Machine-learning estimates, not calculations

1. SiC in P63mc, migration of interstitial W, 4H, charge +3: ML-estimated HSE06 long-range migration barrier 2.16 eV
2. SiGe, Zr(i) carrying total charge +2, ordered zinc-blende: ML-estimated r2SCAN migration barrier 1.92 eV
3. Si2N2O, mobile interstitial Mo, q = +1, orthorhombic: ML-estimated HSE06 migration barrier 0.54 eV
4. HfO2, N_O–V_O complex [-1], polar orthorhombic: ML-predicted r2SCAN long-range migration barrier 2.82 eV
5. In2O3, interstitially diffusing Fe in charge state 0, bixbyite: ML-predicted HSE06 rate-limiting migration barrier 0.9 eV
6. GaAs in F-43m, Sr_int [+2], zinc-blende: ML-estimated r2SCAN migration barrier 1.45 eV
7. LiTaO3 in R3c, H interstitial in the -1 charge state, rhombohedral: estimated HSE06 migration barrier 0.74 eV
8. ZnSe in F-43m, Au migration by the interstitial mechanism, zinc-blende, charge +1: surrogate r2SCAN kinetic barrier to long-range diffusion 0.46 eV